amorphous Si77C23 at 2.414 g/cm³
functional: ML-r²SCAN+rVV10
remark: a learned potential made the glass
formation energy per atom: 0.3 eV/atom

N-H-Te glass (22 at.% H and 20 at.% Te, balance N, 2.553 g/cm3)
functional: ML-r²SCAN+rVV10
remark: a learned potential made the glass
formation energy per atom: 0.2 eV/atom

tin gallium zinc oxide glass (Ga/(Sn+Ga+Zn) = 0.28, Zn/(Sn+Ga+Zn) = 0.09)
functional: ML-r²SCAN+rVV10
remark: a learned potential made the glass
formation energy per atom: -1.8 eV/atom

lanthanum silicon phosphorus calcium oxide glass (Si/(La+Si+P+Ca) = 0.35, P/(La+Si+P+Ca) = 0.17, Ca/(La+Si+P+Ca) = 0.09)
functional: ML-r²SCAN+rVV10
remark: a learned potential made the glass
formation energy per atom: -3.3 eV/atom

amorphous In53Zn30Sn11Ge6 oxide
functional: ML-r²SCAN+rVV10
remark: a learned potential made the glass
formation energy per atom: -1.7 eV/atom

amorphous Al64Ca20Si16 oxide
functional: ML-r²SCAN+rVV10
remark: a learned potential made the glass
formation energy per atom: -3.2 eV/atom

tantalum hafnium niobium yttrium oxide glass (Hf/(Ta+Hf+Nb+Y) = 0.36, Nb/(Ta+Hf+Nb+Y) = 0.15, Y/(Ta+Hf+Nb+Y) = 0.13)
functional: ML-r²SCAN+rVV10
remark: a learned potential made the glass
formation energy per atom: -3.4 eV/atom

tantalum niobium lanthanum oxide glass (Nb/(Ta+Nb+La) = 0.38, La/(Ta+Nb+La) = 0.1)
functional: ML-r²SCAN+rVV10
remark: a learned potential made the glass
formation energy per atom: -3.0 eV/atom

Se-Sb-S glass (25 at.% Sb and 22 at.% S, balance Se)
functional: ML-r²SCAN+rVV10
remark: a learned potential made the glass
formation energy per atom: 0.0 eV/atom

glassy Ti-Si-Cu (10 at.% Si and 6 at.% Cu, balance Ti)
functional: ML-r2SCAN meta-GGA
remark: a learned potential made the glass
formation energy per atom: -0.1 eV/atom

barium tungsten oxide glass (Ba0.76W0.24O1.48)
functional: ML-r²SCAN+rVV10
remark: a learned potential made the glass
formation energy per atom: -2.9 eV/atom

zinc tungsten phosphorus oxide glass (W/(Zn+W+P) = 0.28, P/(Zn+W+P) = 0.22)
functional: ML-r²SCAN+rVV10
remark: a learned potential made the glass
formation energy per atom: -2.1 eV/atom